crystal & space group & theory & enthalpy of formation [eV/atom] \\
\hline
Cu$_2$PdO$_4$ & Imma & ML-r²SCAN+U+rVV10 & -0.64 \\